Predictions of a model fitted to DFT for known or invented materials.

crystal, symmetry, theory, ρ_0λ along the best axis [×10⁻¹⁶ Ω m²]
Zr5CP3, P63/mcm, ML-r2SCAN, 15.9
Mg2PdCu3, R-3m, ML-r2SCAN, 9.8
Pd3Sc2Mg, "P4/mmm, no. 123", ML-r2SCAN, 9.1
AlCu2O4, "Imma, no. 74", ML-r2SCAN+U, 43.4
Pd2Mo9Fe12Cr3Ta12, "R3m, no. 160", ML-r2SCAN, 20.5
Ti2W2Th, "P4/nmm, no. 129", ML-r2SCAN, 9.7
Au3W2Ta3, "Pmmm, no. 47", ML-r2SCAN, 10.9
Sc2Pt2Co, Pmmm, ML-r2SCAN, 13.1
Te2Ir3ZnSn4, "P-4m2, no. 115", ML-r2SCAN, 18.8
Zn4Pt2Sr, "P42/mnm, no. 136", ML-r2SCAN, 10.2
TaTi6Si, "R-3m, no. 166", ML-r2SCAN, 16.4
Ag2Zr3, "I4/mmm, no. 139", ML-r2SCAN, 12.5
BaCa4V5Zn5In, P-6m2, ML-r2SCAN, 24.4
Ca2Rh3Ge, P63/mmc, ML-r2SCAN, 12.5
In3Sc, "P63/mmc, no. 194", ML-r2SCAN, 13.7
NiBaP2, "Cmcm, no. 63", ML-r2SCAN, 14.6
LaAl, Pbcm, ML-r2SCAN, 41.1
Ga32In8TaSr7, "Imm2, no. 44", ML-r2SCAN, 18.4
Rh3Au, "I4/mmm, no. 139", ML-r2SCAN, 5.89
Al14Ir, "P42/mnm, no. 136", ML-r2SCAN, 11.5
Ag3IrBa6, "P21/c, no. 14", ML-r2SCAN, 47.5
SnZn5Zr12, "P1, no. 1", ML-r2SCAN, 23.2
Sn5Mg4, "I4/mmm, no. 139", ML-r2SCAN, 10.1
Pd4V5AlNa2, "Immm, no. 71", ML-r2SCAN, 17.4
Sn2Ni4Cu2Sr, "R3m, no. 160", ML-r2SCAN, 9.5
MgTiIn, I4/mmm, ML-r2SCAN, 18.0
Cr3FeSr2Sb4, "P-4m2, no. 115", ML-r2SCAN, 24.1
Cu8Ag, "I4/mmm, no. 139", ML-r2SCAN, 7.5
Pt4CaGe2, "P42/mnm, no. 136", ML-r2SCAN, 11.0
Ag7S4, R3, ML-r2SCAN, 28.0
SrGe2, "I41/amd, no. 141", ML-r2SCAN, 22.6
Zn2Ga5Al, Immm, ML-r2SCAN, 7.6